Estimated by a model fitted to DFT

formula, system, functional, result
SiC, "0 state of Nb_Si + V_Si complex, 4H", ML-r2SCAN, rate-limiting migration barrier 5.09 eV
ZrO2, "substitutional Fe on the Zr sublattice diffusing with a Zr vacancy in the -5 charge state, monoclinic", ML-estimated HSE06, migration barrier 2.36 eV